# Estimates from a network trained on simulations for possibly hypothetical materials (not first-principles results)

Sc3Si (P42/n), (2 0 1) face; ML-DFT-r2SCAN; surface energy: 1.45 J/m2